Values estimated by a neural network:

* CaNi$_{2}$Ga$_{2}$ (space group P4/nmm): ML-r2SCAN meta-GGA interband ε2 (5 eV) 5.03
* Y$_{3}$Pd$_{4}$Th$_{2}$ (space group C2/m): ML-r2SCAN meta-GGA interband ε2 (5 eV) 8.32
* V$_{18}$SiRu$_{12}$Pb$_{2}$W$_{3}$ (space group R3m): ML-r2SCAN meta-GGA interband ε2 (5 eV) 12.5
* Hf$_{3}$Ir$_{2}$CuZnAl$_{2}$ (space group I$\bar{4}$c2): ML-r2SCAN meta-GGA interband ε2 (5 eV) 11.2
* VRu$_{2}$Pd (space group P4/mmm): ML-r2SCAN meta-GGA interband ε2 (5 eV) 6.31
* LaSrRh$_{2}$Se$_{2}$ (space group P$\bar{4}$m2): ML-r2SCAN meta-GGA interband ε2 (5 eV) 6.23
* Y$_{4}$AuCBi (space group Cmcm): ML-r2SCAN meta-GGA interband ε2 (5 eV) 7.90
* Sr2Ni4Bi3P (space group P-4m2): ML-r2SCAN meta-GGA interband ε2 (5 eV) 8.12
* BaIn2Nb2 (space group Fddd): ML-r2SCAN meta-GGA interband ε2 (5 eV) 6.82
* Ba4AgIn3 (space group P4/mmm): ML-r2SCAN meta-GGA interband ε2 (5 eV) 3.78
* Sc6MgZn5 (space group Immm): ML-r2SCAN meta-GGA interband ε2 (5 eV) 7.22
* CaIr$_{4}$Ga$_{2}$ (space group P4$_{2}$/mnm): ML-r2SCAN meta-GGA interband ε2 (5 eV) 6.75
* La$_{3}$Cu$_{2}$Pt$_{7}$ (space group R$\bar{3}$m): ML-r2SCAN meta-GGA interband ε2 (5 eV) 7.82
* Ni$_{3}$PdSn$_{4}$ (space group P2$_{1}$/m): ML-r2SCAN meta-GGA interband ε2 (5 eV) 9.2
* Y$_{2}$Pd$_{2}$Ge$_{3}$ (space group Cmcm): ML-r2SCAN meta-GGA interband ε2 (5 eV) 9.0
* Ba$_{3}$Cu$_{2}$Sn$_{7}$ (space group Cmmm): ML-r2SCAN meta-GGA interband ε2 (5 eV) 5.56
* SbHf$_{2}$Rh$_{5}$ (space group Pbam): ML-r2SCAN meta-GGA interband ε2 (5 eV) 13.6
* V$_{4}$W (space group R$\bar{3}$m): ML-r2SCAN meta-GGA interband ε2 (5 eV) 12.4
* Bi$_{3}$Sb$_{2}$S (space group Immm): ML-r2SCAN+rVV10 interband ε2 (5 eV) 1.99
* La$_{8}$Ir$_{5}$Ag (space group I$\bar{4}$): ML-r2SCAN meta-GGA interband ε2 (5 eV) 8.13
* Nb$_{2}$Pd$_{8}$Ni (space group Immm): ML-r2SCAN meta-GGA interband ε2 (5 eV) 7.27
* Mg2GaSn (space group P21/m): ML-r2SCAN meta-GGA interband ε2 (5 eV) 3.65
* ZrPd$_{4}$Ge (space group Cmmm): ML-r2SCAN meta-GGA interband ε2 (5 eV) 9.1
* HfZrMn4 (space group R3m): ML-r2SCAN meta-GGA interband ε2 (5 eV) 9.3
* Hf$_{3}$MgO (space group Cmcm): ML-r2SCAN meta-GGA interband ε2 (5 eV) 6.24
* YSb$_{2}$P$_{2}$Pt$_{9}$Au$_{2}$ (space group I4/mmm): ML-r2SCAN meta-GGA interband ε2 (5 eV) 7.23
* LaNiPtGaSn (space group P4/nmm): ML-r2SCAN meta-GGA interband ε2 (5 eV) 8.00
* Mg4NiIrSi2 (space group P-6m2): ML-r2SCAN meta-GGA interband ε2 (5 eV) 8.07
* TiNi$_{5}$Zn$_{4}$ (space group P4/mmm): ML-r2SCAN meta-GGA interband ε2 (5 eV) 8.17
* Sr4Fe3Ge6Ir25Ru3 (space group Pmmn): ML-r2SCAN meta-GGA interband ε2 (5 eV) 7.58
* Pt$_{4}$PdZn (space group P2/c): ML-r2SCAN meta-GGA interband ε2 (5 eV) 5.12
* LaZrCoRh (space group P4mm): ML-r2SCAN meta-GGA interband ε2 (5 eV) 10.4